{"compound": "amorphous Ga52Se31Te17", "method": "ML-r²SCAN+D3", "remark": "a learned potential made the glass", "formation energy E_f [eV/atom]": -0.47}
{"compound": "amorphous Si24Se76", "method": "ML-r²SCAN+D3", "remark": "a learned potential made the glass", "formation energy E_f [eV/atom]": -0.27}